Machine-learning estimates, not calculations

Formula & System & Theory & Result \\
\hline
monoclinic HfO2 & first-neighbour pair formed by the Cr_i defect and the Al-on-Hf substitution & estimated HSE06 & binding energy (positive if they attract) (Al_Hf(-1) + Cr_i(-1) → Al_Hf–Cr_i(-2)) 0.34 eV \\
α-Al2O3 & one S atom in place of a host O atom next to the Na_i defect & ML-estimated HSE06 & fixed-charge binding energy (q = +5) -1.1 eV \\